crystal, space group, theory, remark, result
orthorhombic Ni6SbPd12Rh6, #47, ML-r²SCAN, -, spin polarization ratio at the Fermi level -54 %
orthorhombic Ba2CuBi2, #36, ML-r²SCAN+rVV10 and r²SCAN, -, elastic stiffness constant C13 22 GPa
YAg/AlN (10-10), -, ML-r²SCAN with HSE06 band edges, this method failed a lab check, EF − Ev at the interface 3.13 eV
LaBi3, I4/mmm, ML-r²SCAN+rVV10, -, universal anisotropy index A^U 4.9
cubic YAu4Cu, #216, ML-r²SCAN, -, density of states at the Fermi energy 0.494 per eV per atom
Cs3SnSb3, Cm, ML-r²SCAN+rVV10, -, E_coh per atom 2.55 eV atom⁻¹
Al7S10, R32, ML-r²SCAN, -, maximum energy harvesting figure of merit 0.21 GPa
orthorhombic Cs5F4Cl, #71, ML-r²SCAN+rVV10, -, predicted SOC-corrected band gap 5.61 eV